compound, space group, case, theory, remark, result
Ta7GaTeN14, P-1, -, ML-hybrid DFT (HSE06), -, electron effective mass m* 0.81 m₀
Tb5GeSi2, Cmcm, -, ML-DFT (r2SCAN), 4f levels left out, estimated band gap Eg 0.00 eV
PtSr/amorphous silica gate stack, -, -, ML-DFT (r2SCAN), a learned potential made the glass; this method failed a lab check, eWF 2.94 eV
CdSe, P63mc, -, ML-r²SCAN+rVV10, -, average linear thermal expansion coefficient at 300 K 3.3 ppm/K
C5H12N2O3, P2/c, -, ML-DFT (r2SCAN), -, shear elastic modulus 7.5 GPa
Cu2WMoO8, P1, -, ML-DFT (r2SCAN), -, estimated band gap Eg 1.03 eV
La3MnBSe7, P63, (10-10) surface, ML-RPBE, -, RPBE-calculated carbon adsorption energy ΔE_C* 4.26 eV
PtAl (100)/potassium telluride (111), -, -, ML-r²SCAN+rVV10 with HSE06 band edges, this method failed a lab check, Schottky barrier to the conduction band 0.78 eV